Neural-network predictions for known or invented materials (not calculations):

Re/a-HfSiO$_{4}$, with 2 O/nm² at the interface by ML-DFT-r2SCAN (remark: a learned potential made the glass) → unrelaxed work of separation 1.3 J/m2
crystalline TiW/a-ZrO$_{2}$ by ML-DFT-r2SCAN (remark: a learned potential made the glass) → unrelaxed work of separation 4.1 J/m2
YMo/a-HfSiO$_{4}$ by ML-DFT-r2SCAN (remark: a learned potential made the glass) → unrelaxed work of separation 2.6 J/m2
crystalline Ti$_{3}$Pt/a-Al$_{2}$O$_{3}$ by ML-DFT-r2SCAN (remark: a learned potential made the glass) → unrelaxed work of separation 3.9 J/m2
PbSi$_{3}$/a-SiO$_{2}$ by ML-DFT-r2SCAN (remark: a learned potential made the glass) → unrelaxed work of separation 0.3 J/m2
Ba$_{3}$Y/a-HfO$_{2}$ by ML-DFT-r2SCAN (remark: a learned potential made the glass) → unrelaxed work of separation 2.7 J/m2
Ta3Ti on amorphous HfO2 by ML-DFT-r2SCAN (remark: a learned potential made the glass) → unrelaxed work of separation 3.6 J/m2
largely disordered Pt$_{3}$Y/a-Al$_{2}$O$_{3}$ by ML-DFT-r2SCAN (remark: a learned potential made the glass) → unrelaxed work of separation 2.7 J/m2